* Be-Zn-In-Cu compound Be4Zn8In3Cu9 in I4/mmm, no. 139, (110)-oriented surface: ML-r2SCAN meta-GGA surface energy 1.2 J/m2
* Sr5V3O12F in P-1, no. 2: ML-r2SCAN meta-GGA hole mass 16 m_e
* Cu3Au(111)/HfO2(−111) (baddeleyite type): ML-r²SCAN+rVV10 with HSE06 band edges electron barrier 2.1 eV
* Na2S2O7 in C2/c, no. 15: ML-r2SCAN meta-GGA (remark: without LO-TO splitting) highest zone-center phonon frequency 1308 cm-1
* chromium tin oxide CrSn7O16 in C2, no. 5, V_O migration, ion charge: -2, path: the easiest: ML-HSE06 on a learned potential's paths migration barrier 1.0 eV
* Ti in Cu at 500 K: ML-r2SCAN meta-GGA free energy of segregation to grain boundaries -0.5 eV
* TiSb on top of ZnO(10-10): ML-r²SCAN with HSE06 band edges (remark: this method failed a lab check) electron barrier -0.4 eV
* Hf in P63/mmc, no. 194, dilute Co impurity: ML-r2SCAN meta-GGA heat of solution from its element 1.1 eV